Approximate values from a learned model for known or invented materials (not simulated directly).

When glassy La-Si-Sc-O (cation ratio La:Si:Sc = 53:26:21) is calculated with an ML model of a learned potential, the density is 5.0 g/cm³.

We ran ML-HSE06 with spin-orbit coupling where it matters, averaged at 300 K, over all directions on AgMnInS3 in Cm and found that its mean hole mass in HSE06 is 1.2 mₑ.

We ran ML-HSE06 + spin-orbit coupling on the SiGe (25% Ge)/SiGe (68.75% Ge) interface on GaAs(110) (remark: this method failed a lab check) and found that its electron barrier from the first layer into the second is 0.3 eV.

We ran ML-r²SCAN+rVV10 with HSE06 band edges on gallium at the tellurium position in orthorhombic zinc beryllium telluride ZnBeTe2 in Pmn21, #31 (in the growth that favours it most) (remark: further charges may be stable) and found that its formation energy with Fermi level in mid gap is 2.1 eV.

We ran ML-r²SCAN with HSE06's shift on amorphous Si65Al27La8 oxynitride with 23% N (remark: a learned potential made the glass; this method failed a lab check) and found that its estimated Tauc gap is 5.6 eV.

We ran ML-r²SCAN+rVV10 with HSE06 band edges on Pb(001) deposited on Y2Si2O7(110) and found that its electron barrier is 2.6 eV.

When Na2O(SeO3)2 in Pba2 is calculated with ML-r²SCAN+D4, the shear modulus is 16 GPa.

When the SiGe (90.625% Ge)/SiGe (31.25% Ge) interface on AlP0.5625Sb0.4375(001) is calculated with ML-HSE06 + spin-orbit coupling (remark: this method failed a lab check), the hole barrier from the first layer into the second is 0.3 eV.

When the (111) surface of Cu6SnO8 in Fm-3m is calculated with ML-r2SCAN, the surface energy is 0.9 J/m2.

When glassy Te2Se3 is calculated with ML-r²SCAN+rVV10 (remark: a learned potential made the glass), the formation energy is 0.1 eV/atom.

When orthorhombic CaMg3Mn3NiSe8O24 in Cmc21, #36 is calculated with ML-r²SCAN+U, the electron effective mass is 12 m_e.

We ran ML-r²SCANh on triclinic Li5Au3Ti3GeO12 in P-1, #2 and found that its static dielectric constant is 18.

When glassy bismuth-germanium-arsenic (58 at.% Bi, 24 at.% Ge and 18 at.% As) is calculated with ML-r2SCAN (remark: a learned potential made the glass), the static dielectric constant is 33.

We ran ML-GW (G₀W₀@r²SCAN) on monoclinic Ti16Ga8O47Te in Cm, #8 and found that its estimated band gap is 4.5 eV.

When Si10H18O7 in P-421m is calculated with ML-r²SCAN+rVV10, the estimated band gap is 4.8 eV.

We ran ML-r²SCAN+rVV10 on the Bi2Te2Se(0001) [R-3m]/Ag2ZnSnS4(001) [I-42m] interface (remark: this method failed a lab check) and found that its work of separation is 0.4 J/m².

When Ca2PrV3O11 in I4/mmm is calculated with ML-r2SCAN (remark: without LO-TO splitting), the highest zone-center phonon is 953 cm-1.

When the Bi2Te2Se(0001) [R-3m]/Ge(100) [Fd-3m] interface, lattice match 3 is calculated with ML-r²SCAN+rVV10 with HSE06 band edges, the valence offset (film less substrate) is -0.9 eV.

When glassy Bi-P-Si-O (cation ratio Bi:P:Si = 66:18:16) is calculated with ML-r²SCAN with HSE06's shift (remark: a learned potential made the glass; this method failed a lab check), the estimated Tauc gap is 3.8 eV.

When interstitial hydrogen in monoclinic SrBON in P21/c, #14 is calculated with an ML model of the study of a defect (r²SCAN, against HSE06's band edges) (remark: further charges may be stable), the defect's formation energy in mid-gap, under the growth that favours it is 1.4 eV.

We ran ML-DD-RSH-CAM on interstitial lithium in rhombohedral NpTeO6 in R-3, #148 (remark: further charges may be stable) and found that its transition level above valence band (+1/0) is 3.5 eV.

When glassy Hf-Ti-Nb-Zr-O (cation ratio Hf:Ti:Nb:Zr = 34:33:18:15) is calculated with ML-r²SCAN with HSE06's shift (remark: a learned potential made the glass; this method failed a lab check), the estimated Tauc gap is 4.2 eV.

When interstitial hydrogen in NbFeSb half-Heusler is calculated with ML-r²SCAN with HSE06 band edges (remark: further charges may be stable), the transition level above valence band (+1/0) is 1.2 eV.

When amorphous Si62La28Zr10 oxynitride with 21% N is calculated with ML-r²SCAN+rVV10 (remark: a learned potential made the glass), the density is 4.2 g/cm³.